{"formula": "P-3m1 MgBr2(0001) on Pnma MoO3(100)", "xc": "ML-r2SCAN+rVV10", "remark": "this method failed a lab check", "separation work [J m⁻²]": 0.13}